{"compound": "CaSO4", "space_group": "P21/c", "method": "ML-DFT-r2SCAN", "electronic dielectric permittivity ε_el (r2SCAN meta-GGA)": 2.70}
{"compound": "orthorhombic LiNd2KS4", "space_group": "Cmcm, orthorhombic", "method": "ML-DFT-r2SCAN", "hole mass [m0]": 1.39}
{"compound": "Sr3SnSeS3", "space_group": "R3m", "system": "(11-20) surface", "method": "ML-DFT-r2SCAN", "E_vac − E_VBM [eV]": 3.97}
{"compound": "LuIr2(111)/SrO2(001) interface", "method": "ML-r2SCAN+rVV10 with HSE06 band edges", "remark": "this method failed a lab check", "φ_Bn [eV]": 2.14}
{"compound": "trigonal Mg7Zn2", "space_group": "P-3m1, trigonal", "system": "(11-20)-oriented surface", "method": "ML-DFT-r2SCAN", "electron work function [eV]": 3.83}
{"compound": "monoclinic SbO(AsO4)", "space_group": "C2/c, monoclinic", "system": "(110)-oriented surface", "method": "ML-DFT-r2SCAN", "E_vac − E_VBM [eV]": 9.00}
{"compound": "orthorhombic RuPd5", "space_group": "Amm2, orthorhombic", "method": "ML-DFT-r2SCAN", "ΔH_f [eV atom⁻¹]": 0.09}
{"compound": "trigonal boron arsenate", "space_group": "P3_121, trigonal", "system": "C replacing O (CO), growth conditions giving the lowest defect formation energy", "method": "ML-r2SCAN with HSE06 band edges", "remark": "further charges may be stable", "energy of defect formation with the Fermi level at the gap centre [eV]": 6.96}